* Ca2CeMn3Cl14 [I-42d, No. 122]: ML-r²SCAN+U formation energy per atom -2.10 eV/atom
* MgZr2In3 [Cmmm, No. 65]: ML-PBEsol formation energy per atom -0.35 eV/atom
* Mg2MnGaRu [C2/c]: ML-r2SCAN formation energy per atom -0.20 eV/atom
* Sc2PdB3C3Bi [R3, No. 146]: ML-r2SCAN formation energy per atom -0.48 eV/atom
* Hf7Re(As2O7)8 [P-1]: ML-PBE0 formation energy per atom -1.87 eV/atom
* Sr2YNbO6 [C2/m, No. 12]: ML-r2SCAN formation energy per atom -3.40 eV/atom
* Sc4Si2N [Immm, No. 71]: ML-r2SCAN formation energy per atom -1.09 eV/atom
* Li13As11N12 [P1, No. 1]: ML-r2SCAN formation energy per atom -0.43 eV/atom